Estimates for ideal, clean interfaces

When the cubic LaPt2 (111)/tetragonal FePt (001) interface is calculated with ML-estimated r²SCAN+rVV10, the work of separation is 3.43 J/m².

We ran ML-estimated r²SCAN+rVV10 on the tetragonal Zr2Ni (110)/cubic MgAu (111) interface and found that its work of separation is 2.92 J/m².